Machine-learning estimates, not calculations

{"compound": "ScGe (001) deposited on Cu₂HgGeS₄ (110)", "method": "ML-estimated r²SCAN+rVV10", "remark": "this method failed a lab check: work of separation", "work of separation [J/m²]": 1.89}
{"compound": "RuO₂ (100) deposited on Ag₂SiO₃ (011)", "method": "ML-estimated r²SCAN+rVV10", "remark": "this method failed a lab check: work of separation", "work of separation [J/m²]": 1.32}
{"compound": "SiC₂N₄ (111) deposited on cubic HfO₂ (111)", "method": "ML-estimated r²SCAN+rVV10", "work of separation [J/m²]": 1.27}
{"compound": "rhombohedral Ga₂O₃ (01-12) deposited on Ca₂Sn (001)", "method": "ML-estimated r²SCAN+rVV10", "work of separation [J/m²]": 1.59}
{"compound": "Ti (10-11) deposited on Ta₂AlC (0001)", "method": "ML-estimated r²SCAN+rVV10", "work of separation [J/m²]": 5.07}
{"compound": "TiN (100) deposited on NbAs₂ (20-1)", "method": "ML-estimated r²SCAN+rVV10", "work of separation [J/m²]": 1.31}
{"compound": "β-W (100) deposited on In (001)", "method": "ML-estimated r²SCAN+rVV10", "work of separation [J/m²]": 2.98}
{"compound": "CoS₂ (100) deposited on Li₂O (111)", "method": "ML-estimated r²SCAN+rVV10", "remark": "this method failed a lab check: work of separation", "work of separation [J/m²]": 0.5}
{"compound": "P4132 Ta3Al2C(100) on Cmcm HfSi2(010)", "method": "ML-estimated r²SCAN+rVV10", "work of separation [J/m²]": 4.02}
{"compound": "P6/mmm YB2(10-11) on R-3m PdCoO2(01-12)", "method": "ML-estimated r²SCAN+rVV10", "work of separation [J/m²]": 2.95}
{"compound": "F-43m SiC(110) on R-3m Bi2GeTe4(0001)", "method": "ML-estimated r²SCAN+rVV10", "work of separation [J/m²]": 0.69}
{"compound": "PtIn₂ (110) deposited on CdTe (110)", "method": "ML-estimated r²SCAN+rVV10", "remark": "this method failed a lab check: work of separation", "work of separation [J/m²]": 0.99}